# Values estimated by a neural network for possibly hypothetical materials (not simulated directly)

SnPd<sub>2</sub>Y in P6<sub>3</sub>/mmc was studied in ML-DFT (r2SCAN), where its absorption of a small sphere in water (400 to 700 nm) equals 22.9 μm²/μm³.
Sr2Ni5Sb4As in P42/mmc was studied in ML-DFT (r2SCAN), where its size of the spin polarisation at Fermi level equals 2.2 %.
Within ML-DFT (r2SCAN), Ca<sub>2</sub>Cu<sub>2</sub>Si<sub>2</sub>Sn<sub>4</sub>Pt<sub>3</sub> in P4mm is found to have a permittivity at 633 nm (ε1) of -4.9.
Within ML-DFT (r2SCAN), Cr<sub>2</sub>Cs<sub>2</sub>O<sub>7</sub> in P-1 is found to have a mean sound speed of 1.62 km/s.
Within ML-DFT (r2SCAN), MgK<sub>3</sub>H<sub>5</sub> in R3m is found to have a distance to the next valence band of 0.313 eV.
RbNiInBr6 in P312 was studied in ML-r2SCAN+U+rVV10 shifted to the HSE06 gap, where its refractive index at 589 nm equals 1.87.
Re<sub>6</sub>Ba<sub>2</sub>Se<sub>11</sub> in R-3c was studied in ML-r2SCAN shifted to the HSE06 gap, where its refractive index at 589 nm (along c) equals 3.98.
Within ML-r2SCAN+rVV10, K<sub>2</sub>PtO<sub>6</sub>H<sub>6</sub> in P-3 is found to have a zero point energy of 164 meV/atom.